ML-r2SCAN+rVV10 gives amorphous Ta0.81Nb0.11Ti0.08O2.46 (remark: a learned potential made the glass) a per-atom formation energy of -3.03 eV/atom.
ML-r2SCAN+rVV10 gives amorphous tantalum hafnium magnesium lanthanum oxynitride (Ta/(Ta+Hf+Mg+La) = 0.35, Mg/(Ta+Hf+Mg+La) = 0.16, La/(Ta+Hf+Mg+La) = 0.13, N/(N+O) = 0.13) (remark: a learned potential made the glass) a per-atom formation energy of -3.15 eV/atom.
ML-r2SCAN+rVV10 gives amorphous As12Ge46Ti42 (remark: a learned potential made the glass) a per-atom formation energy of -0.35 eV/atom.
ML-r2SCAN+rVV10 gives amorphous Sb58In15Se27 (remark: a learned potential made the glass) a per-atom formation energy of -0.11 eV/atom.
ML-r2SCAN+rVV10 predicts that amorphous Ge0.03Sb0.27Se0.7 (remark: a learned potential made the glass) has a per-atom formation energy of -0.11 eV/atom.
ML-r2SCAN+rVV10 gives amorphous Ga0.29Ge0.23Se0.16S0.32 (remark: a learned potential made the glass) a per-atom formation energy of -0.40 eV/atom.
ML-r2SCAN+rVV10 gives amorphous In0.64Sn0.26Mg0.06Ga0.04O1.6 (remark: a learned potential made the glass) a per-atom formation energy of -1.84 eV/atom.
ML-r²SCAN gives amorphous Fe0.75Ga0.04P0.21 (remark: a learned potential made the glass) a per-atom formation energy of -0.12 eV/atom.
ML-r2SCAN+rVV10 gives amorphous Si0.16Sb0.54Te0.3 (remark: a learned potential made the glass) a per-atom formation energy of 0.09 eV/atom.
ML-r2SCAN+rVV10 predicts that amorphous Sb0.3Te0.28Se0.42 (remark: a learned potential made the glass) has a per-atom formation energy of -0.08 eV/atom.
ML-r2SCAN+rVV10 predicts that amorphous Nb0.58Ga0.42O2.08 (remark: a learned potential made the glass) has a per-atom formation energy of -2.53 eV/atom.
ML-r2SCAN+rVV10 predicts that amorphous C94H6 at 2.838 g/cm³ (remark: a learned potential made the glass) has a per-atom formation energy of 0.57 eV/atom.
ML-r²SCAN gives amorphous Co81P9Y10 (remark: a learned potential made the glass) a per-atom formation energy of -0.09 eV/atom.
ML-r2SCAN+rVV10 gives amorphous Hf0.58Al0.24Li0.13Zr0.05O1.685 (remark: a learned potential made the glass) a per-atom formation energy of -3.52 eV/atom.
ML-r2SCAN+rVV10 gives amorphous B53Ca24As23 oxide (remark: a learned potential made the glass) a per-atom formation energy of -2.48 eV/atom.
ML-r2SCAN+rVV10 predicts that amorphous Ti0.49Y0.37Hf0.14O1.815 (remark: a learned potential made the glass) has a per-atom formation energy of -3.62 eV/atom.